Estimated by a model fitted to DFT

## Pmmn Cu3Al(021) on R-3c AlF3(10-11)
ML-estimated r²SCAN+rVV10 results
remark: this method failed a lab check: work of separation
work of separation W_sep: 0.53 J m⁻²

## cubic MgPd (110) on a hexagonal Ta₂GaC (0001) substrate
ML-estimated r²SCAN+rVV10 results
work of separation W_sep: 3.49 J m⁻²

## Pnma Ni2Si(101) on P63/mcm Y5Si3(0001)
ML-estimated r²SCAN+rVV10 results
work of separation W_sep: 3.1 J m⁻²

## cubic YPt₃ (100) on an orthorhombic KAs (001) substrate
ML-estimated r²SCAN+rVV10 results
remark: this method failed a lab check: work of separation
work of separation W_sep: 1.02 J m⁻²

## rhombohedral Ti₅Al₂C₃ (0001) on a hexagonal SrP (101̄0) substrate
ML-estimated r²SCAN+rVV10 results
remark: this method failed a lab check: work of separation
work of separation W_sep: 2.47 J m⁻²

## cubic ZrMo₂ (100) on a cubic CoSi₂ (110) substrate
ML-estimated r²SCAN+rVV10 results
work of separation W_sep: 4.59 J m⁻²

## α-Ti₃SiC₂ (0001) on a cubic LaPt₂ (110) substrate
ML-estimated r²SCAN+rVV10 results
work of separation W_sep: 3.91 J m⁻²

## I-42d CuAlSe2(110) on Cc Ga2Se3(010)
ML-estimated r²SCAN+rVV10 results
work of separation W_sep: 1.21 J m⁻²

## hexagonal MoC (112̄0) on a cubic LiCl (100) substrate
ML-estimated r²SCAN+rVV10 results
remark: this method failed a lab check: work of separation
work of separation W_sep: 0.51 J m⁻²

## pyrite-type PdAs₂ (100) on a tetragonal Ba₂SnO₄ (001) substrate
ML-estimated r²SCAN+rVV10 results
remark: this method failed a lab check: work of separation
work of separation W_sep: 0.77 J m⁻²

## orthorhombic Pd₃Te₂ (010) on an orthorhombic TiGe₂ (111) substrate
ML-estimated r²SCAN+rVV10 results
work of separation W_sep: 1.95 J m⁻²

## rhombohedral KNdTe₂ (101̄4) on an anti-K2NiF4-type Ca₄Bi₂O (001) substrate
ML-estimated r²SCAN+rVV10 results
work of separation W_sep: 0.79 J m⁻²

## P63mc CdSe(10-10) on Pbcn AlTaO4(010)
ML-estimated r²SCAN+rVV10 results
work of separation W_sep: 0.58 J m⁻²

## I4/mcm Ta2B(101) on Pnma Ir3Si4(100)
ML-estimated r²SCAN+rVV10 results
work of separation W_sep: 5.07 J m⁻²

## Pm-3m NdCd(100) on Im-3m Cs(100)
ML-estimated r²SCAN+rVV10 results
work of separation W_sep: 0.67 J m⁻²

## cubic SrS (100) on a rhombohedral ZnSnF₆ (112̄0) substrate
ML-estimated r²SCAN+rVV10 results
work of separation W_sep: 0.84 J m⁻²